Machine-learning estimates, not calculations

4H-SiC, nearest-neighbor pair of N in place of one C atom and Mo substituting for Si by ML-HSE06 → complex binding energy for total charge +1 0.62 eV
InGaZnO4 (P2/m), Ba at a Zn site next to a Sr_Zn substitution, an ordered alloy by surrogate HSE06 → complex binding energy, Ba_Zn(0) + Sr_Zn(0) → Ba_Zn–Sr_Zn(0) 0.15 eV
CuAu-I ordered InGaAs2 (P-4m2), iron substituting for indium beside carbon at a gallium site, an ordered alloy by ML-HSE06 → binding energy (positive if they attract) (between neutral defects) 0.52 eV
o-HfO2 (Pca21), complex of Ag at a site normally held by Hf and the Li-on-Hf substitution at nearest-neighbour separation by ML-HSE06 → binding energy of the -1 complex 1.25 eV
zinc-blende SiGe (F-43m), Be_Si-O_i complex, an ordered alloy by surrogate HSE06 → energy released by the reaction Be_Si(-2) + O_i(0) → Be_Si–O_i(-2) 0.22 eV
α-quartz SiO2, As_O substitution paired with a nitrogen atom occupying an oxygen site by surrogate HSE06 → binding energy (positive if they attract) (As_O(0) + N_O(-1) → As_O–N_O(-1)) 0.67 eV
antiferrodistortive SrTiO3, one C atom in place of a host O atom paired with Mg substituting for Ti at nearest-neighbour distance by surrogate HSE06 → binding energy at E_F = the host's own trapped hole's level 0.36 eV
Ge-I, Na_i defect in the first coordination shell of the Ge interstitial by ML-predicted HSE06 → binding energy (positive if they attract) (Ge_i(0) + Na_i(+1) + 2 e⁻ → Ge_i–Na_i(-1)) 0.5 eV
monoclinic ZrO2, one Ti atom in place of a host Zr atom and As on the Zr sublattice on neighbouring sites by surrogate HSE06 → binding energy (attraction positive) for As_Zr(-1) + Ti_Zr(-1) → As_Zr–Ti_Zr(-2) 0.03 eV
cubic Sc2O3 (Ia-3), first-neighbour pair formed by Mo at a site normally held by Sc and the P-on-O substitution by ML-HSE06 → binding energy (attraction positive) for Mo_Sc(+2) + P_O(+3) → Mo_Sc–P_O(+5) -0.61 eV
zinc-blende GaAs, In on Ga's site next to Ti on Ga's site by surrogate HSE06 → binding energy evaluated at the conduction band's bottom 0.02 eV
β-Ga2O3, C on the O site next to a N atom at an interstitial site by ML-estimated HSE06 → fixed-charge binding energy (q = 0) 1.67 eV